Estimated by a model fitted to DFT

1. ruthenium aluminide (100) with an indium(110) overlayer: ML-r²SCAN+rVV10 interfacial work of separation 4.2 J m-2
2. tetragonal yttrium disilicide (103) with a molybdenum disilicide (110) overlayer: ML-r²SCAN+rVV10 interfacial work of separation 2.29 J m-2